* La2OSe2 (P4/nmm), (001) surface: ML-r2SCAN+rVV10 ionization potential 6.0 eV
* BeGaSiP3 (P21), P and Be on each other's sites, charge: 0: ML-r2SCAN+rVV10 formation energy of a close antisite pair 2.8 eV
* Be9Sn3Te14Se4 (P21/c): ML-r2SCAN and r2SCAN+rVV10 static relative permittivity 13
* monoclinic Pb3Ca2O8 (C2/m), (001) facet: ML-r2SCAN meta-GGA surface energy 0.8 J/m²
* HfNi2Si2 on O-terminated diamond(001): ML-r2SCAN with HSE06 band edges (remark: this method failed a lab check) electron injection barrier 3.0 eV
* bilayer SO2: ML-r2SCAN+rVV10 (remark: this method failed a lab check) separation energy per unit area 0.19 J/m²
* P4O10 (R3): ML-GW (G0W0@r2SCAN) predicted band gap 9.6 eV
* tetragonal Ga2HgS4 (I-42m): ML-r2SCAN+rVV10 electron band mass 0.21 mₑ